Estimates, from a fitted model

# ML-estimated band gap [eV]; ML-estimated characteristic Debye temperature [K]; ML-estimated volume modulus [GPa]; ML-estimated thermal conductivity k [W/m·K]; ML-estimated energy of formation [eV/atom]
HgN$_{2}$Si: 2.58, 400, 158, 8.0, -0.42
Bi$_{2}$CsSb$_{3}$Te$_{8}$: 0.28, 150, 32.5, 0.58, -0.28
DyS$_{4}$SiTl: 2.81, 210, 34.2, 0.83, -1.34
monoclinic Sb$_{0.9}$As$_{1.1}$Pt$_{2}$S$_{5}$ (P2$_{1}$, no. 4): 1.47, 200, 33.7, 3.00, -0.39
Cs3Ga3Ge7S20: 3.25, 230, 24.9, 1.01, -0.83
As$_{2}$O$_{7}$Pb: 2.82, 350, 82, 4.99, -1.27
trigonal Li$_{6}$Na$_{2}$O$_{6}$Pt (P-3, no. 147): 2.50, 520, 80, 2.77, -1.77
AuGa$_{0.2}$In$_{0.8}$Se$_{2}$: 1.01, 160, 45.5, 0.76, -0.38
Br$_{5}$Li$_{9}$N$_{2}$Zn: 3.10, 300, 30.0, 1.34, -1.21
Ag$_{4}$Ba$_{3}$Te$_{5}$: 1.50, 160, 36.3, 0.493, -1.08
Co0.4Mn0.6O (P-6m2): 2.79, 450, 151, 5.1, -1.71
MnC2S1.6O0.4N2: 4.20, 250, 21.4, 3.26, -0.15
Pr2GeS5: 2.38, 290, 63, 1.36, -1.69
Ge$_{0.15}$Sn$_{0.85}$Se: 0.86, 190, 34.4, 0.77, -0.42
BaS$_{7}$Sb$_{4}$: 1.69, 210, 29.1, 0.78, -0.65
Ga$_{1.12}$Cu$_{0.88}$S$_{2.1}$: 2.32, 350, 90, 5.2, -0.77